Approximate values from a learned model for materials that may not exist (not calculations)

tetragonal Cr₅B₁₂Ru₁₀ (#115) / ML-r2SCAN / bulk elastic modulus 280 GPa
a-SiO₂/(Ba,Th)Ox/a-HfO₂ (Ba:Th = 75:25 in the interlayer) / ML-r2SCAN (remark: a learned potential made the glass; this method failed a lab check; the HfO2 is largely crystalline) / threshold voltage shift -1.148 V
cubic Cu₄ZnSn (#216) / ML-r²SCAN, quasi-harmonic to first order / mean linear thermal expansion coefficient at 300 K from r2SCAN 21.1 ppm/K
orthorhombic Hf₃AlN(001)/cubic barium stannate (100) junction / ML-r²SCAN+rVV10 (remark: this method failed a lab check) / work of separation per unit area 3.57 J m-2
a-Ge–Sb–S (24 at.% Ge, 17 at.% Sb and 59 at.% S) / ML-r2SCAN (remark: a learned potential made the glass) / low-frequency dielectric constant 13.0
MgZnS2 (I-42d), at 300 K / ML-r2SCAN / phonon thermal conductivity of the isotopically pure crystal 15.7 W/m·K
amorphous Hf36Al29Si28Ta7 oxide / ML-HSE06 (remark: a learned potential made the glass) / predicted Eg (with band tails) 5.28 eV
cubic hafnium nitride (100)/hexagonal molybdenum disulfide (0001) junction / ML-r²SCAN+rVV10 (remark: this method failed a lab check) / work of separation per unit area 1.28 J m-2